Estimates for ideal, clean interfaces

We ran ML-estimated r2SCAN+rVV10 on a tetragonal Mo$_{5}$Si$_{3}$(100)/ε-Cu$_{15}$Si$_{4}$(100) stack and found that its work of separation is 4.1 J/m^2.

We ran ML-estimated r2SCAN+rVV10 on R-3m Bi(01-12) on R-3c GaF3(10-14) (remark: this method failed a lab check: work of separation) and found that its work of separation is 0.4 J/m^2.

When a cubic Yb(110)/pyrochlore Lu$_{2}$Sn$_{2}$O$_{7}$(110) stack is calculated with ML-estimated r2SCAN+rVV10 (remark: this method failed a lab check: work of separation), the work of separation is 3.49 J/m^2.

When a cubic YPd$_{3}$(100)/hexagonal AlB$_{2}$(10$\bar{1}$1) stack is calculated with ML-estimated r2SCAN+rVV10, the work of separation is 3.47 J/m^2.